Properties predicted by machine learning for real and hypothetical materials (not simulated directly):

[ML-r2SCAN+D3] non-crystalline Ge18S62Sb20 (remark: a learned potential made the glass): formation energy = -0.25 eV/atom
[ML-r2SCAN+U] MgCl2 (space group Fm-3m) (remark: without LO-TO splitting): top optical phonon = 277 cm-1
[ML-DFT-r2SCAN] Np7AlCu7Te14Se (space group P2_1/c): mean electron mass = 2.77 m_e
[ML-DFT-r2SCAN] ScCr2PdB2 (space group Fddd): bulk modulus = 157 GPa
[ML-r2SCAN+D3] amorphous Si30Te70 (remark: a learned potential made the glass): predicted gap without tail states = 1.35 eV
[ML-DFT-r2SCAN] crystalline HfTi on amorphous HfO2 (remark: a learned potential made the glass): unrelaxed work of separation = 4.27 J/m²
[ML-DFT-r2SCAN] a-SiO2/a-HfO2 heterostructure with a ternary oxide interlayer of 50 cation% Ac and 50 cation% Pr (remark: a learned potential made the glass; this method failed a lab check; the HfO2 is largely crystalline): threshold shift = -0.619 V
[ML-r2SCAN+rVV10 with HSE06 band edges] GeS2 (space group P2_1/c), H_i center, at the chemical potential limit most favorable to the defect (remark: further charges may be stable): formation energy with Fermi level in mid gap = 1.28 eV
[ML-DFT-r2SCAN] largely disordered NiZr/amorphous HfO2 gate stack, with 7 O/nm² at the interface (remark: a learned potential made the glass; this method failed a lab check): effective work function = 3.73 eV
[ML-DFT-r2SCAN] YAlO3 (space group Pnma), (001) surface, from the bulk band edges: ionization energy = 6.74 eV
[ML-DFT-r2SCAN] AlGaB6Pt21 (space group P3m1): mean linear thermal expansion at 300 K = 8.9 ppm/K
[ML-r2SCAN+rVV10] non-crystalline Al0.74Y0.16B0.1OxNy (N/(N+O) = 0.3) (remark: a learned potential made the glass): formation energy = -2.65 eV/atom
[ML-DFT-r2SCAN] CsRbSn2P2 (space group Pmc2_1), (011) surface, from the bulk band edges: ionization energy = 2.77 eV
[ML-DFT-r2SCAN] Zr3Ti2Zn (space group P4/mmm), (100) surface: work function = 3.54 eV
[ML-r2SCAN+rVV10] amorphous Al48Zr36Hf10La6 oxide (remark: a learned potential made the glass): Young's modulus = 139 GPa
[ML-r2SCAN+rVV10] non-crystalline Sn0.77Ga0.13W0.06Mg0.04O1.955 (remark: a learned potential made the glass): density = 6.39 g/cm³
[an ML model of a learned potential] amorphous Si66La30Y4 oxide: density = 3.68 g/cm³
[ML-r2SCAN+rVV10] C14H15Cl2HgBr3 (space group P-1): hole mass = 5.0 m_e
[ML-DFT-r2SCAN] CuAl3 (space group P-4): energy of formation = -0.05 eV/atom
[ML-DFT-r2SCAN] Mo5Ni4 (space group I4/mmm) (remark: without LO-TO splitting): top optical phonon = 290 cm-1
[ML-DFT-r2SCAN] HfGe3N4 (space group P-6m2): bulk modulus = 92 GPa
[ML-r2SCANh] Gd2HgO4 (space group C2/m): electronic permittivity = 4.19
[ML-DFT-HSE06] La5AgS8 (space group I-4): predicted band gap = 2.44 eV
[ML-DFT-r2SCAN] CsHf3V5Bi4As5 (space group Cmm2), (201) surface: surface energy = 0.59 J/m2
[ML-DFT-r2SCAN] B14As3P3O14 (space group P-4): hole mass = 0.95 m_e
[ML-DFT-HSE06] Cs2Al2HfO6 (space group C2/m): predicted band gap = 5.53 eV
[ML-r2SCAN+rVV10] Pd20Te7 (10-11)/Li2Te (111) junction (remark: this method failed a lab check): work of separation = 1.02 J/m²
[ML-r2SCAN+rVV10] C8H9N3O2S2 (space group P-1): bulk modulus = 14.0 GPa
[ML-DFT-HSE06] Ba3In2O6 (space group I4/mmm), (001) surface, from the bulk band edges: ionization energy = 4.96 eV
[ML-DFT-r2SCAN] Er2CuIr (space group P4/mmm): shear modulus = 44.4 GPa
[ML-r2SCAN+rVV10 with HSE06 band edges] In4As3P (space group Pmm2), C_As center (remark: further charges may be stable): transition level above valence band (0/-1) = 0.02 eV
[ML-DFT-r2SCAN] Zr2FeNi2Pt2Zn4 (space group Pm): plasma frequency = 2.65 eV